A fitted model's guesses for materials that may not exist (not first-principles results).

We ran ML-HSE on the (1 0 -1) HfCuY2O6 surface [C2/m] (from the bulk band edges) and found that its E_vac − E_VBM is 6.88 eV.

When the (001) surface of In4Ga2Se3O6 [P21] (from the bulk band edges) is calculated with ML-HSE, the E_vac − E_VBM is 7.06 eV.

We ran ML-HSE on the (41-50) surface of MgGeO3 [R-3] (from the bulk band edges) and found that its E_vac − E_VBM is 8.90 eV.

We ran ML-r2SCAN+rVV10 on the (1 1 0) Ag2Li2BaTe3 surface [I422] (from the bulk band edges) and found that its E_vac − E_VBM is 4.47 eV.

When the (3 0 1) GaInBa2O5 surface [Imma] (from the bulk band edges) is calculated with ML-HSE, the E_vac − E_VBM is 5.11 eV.

We ran ML-HSE on the (1 1 0) BeMg3Te4 surface [P-43m] (from the bulk band edges) and found that its E_vac − E_VBM is 6.19 eV.

When the (0001) surface of SrMg2Sb2 [P-3m1] (from the bulk band edges) is calculated with ML-r2SCAN+rVV10, the E_vac − E_VBM is 4.01 eV.

We ran ML-r²SCAN on the (0 2 1) Ca2AsN3 surface [Cmce] (from the bulk band edges) and found that its E_vac − E_VBM is 3.43 eV.

We ran ML-HSE on the (0 1 1) Rh2SrO4 surface [Pmmn] (from the bulk band edges) and found that its E_vac − E_VBM is 5.30 eV.

When the (1 1 0) SHfAsO6 surface [P4_2nm] (from the bulk band edges) is calculated with ML-r2SCAN+U, the E_vac − E_VBM is 7.13 eV.

When the (1 0 0) SrRaO4 surface [C2/m] (from the bulk band edges) is calculated with ML-r²SCAN, the E_vac − E_VBM is 4.72 eV.

We ran ML-HSE on the (0001) PrRbSe4 surface [P-3m1] (from the bulk band edges) (remark: 4f levels left out) and found that its E_vac − E_VBM is 2.57 eV.

We ran ML-r2SCAN+U on the (1 1 1) Sr2PbO4-type Mn2GeO4 surface (from the bulk band edges) and found that its E_vac − E_VBM is 4.70 eV.

We ran ML-r²SCAN on the (0001) CuErOS surface [R-3m] (from the bulk band edges) (remark: 4f levels left out) and found that its E_vac − E_VBM is 4.68 eV.

We ran ML-HSE on the (1 0 1) LiBC2O6 surface [I-42d] (from the bulk band edges) and found that its E_vac − E_VBM is 9.22 eV.

When the (2 1 1) AlLiSe2 surface [I-42d] (from the bulk band edges) is calculated with ML-r²SCAN, the E_vac − E_VBM is 6.68 eV.

When the (20-1) surface of Ba4SrNbP2O11 [C2] (from the bulk band edges) is calculated with ML-r²SCAN, the E_vac − E_VBM is 2.28 eV.

When the (1 0 0) Pt7Sn8Sr4O34 surface [Cmmm] (from the bulk band edges) is calculated with ML-r²SCAN, the E_vac − E_VBM is 5.67 eV.

When the (01-12) SnPTe3 surface [R-3] (from the bulk band edges) is calculated with ML-HSE, the E_vac − E_VBM is 4.90 eV.

When the (010) surface of Sr2LaRuO6 [P21/c] (from the bulk band edges) is calculated with ML-HSE, the E_vac − E_VBM is 5.98 eV.

When the (1 1 1) Ta3ScNaH2N7 surface [P2_1/m] (from the bulk band edges) is calculated with ML-HSE, the E_vac − E_VBM is 5.30 eV.

We ran ML-r2SCAN+rVV10 on the (1 0 0) SiAs4Zn8 surface [F-43m] (from the bulk band edges) and found that its E_vac − E_VBM is 4.62 eV.

When the (1 0 -1) Pb2CuO6H6 surface [P2_1/c] (from the bulk band edges) is calculated with ML-HSE, the E_vac − E_VBM is 5.67 eV.

When the (1 1 0) beta-GaAgO2 surface (from the bulk band edges) is calculated with ML-HSE, the E_vac − E_VBM is 7.24 eV.